Neural-network predictions for materials that may not exist (not calculations).

When Nd2Ge2O7 (Fd-3m) is calculated with ML-r²SCAN, the shear modulus is 106 GPa.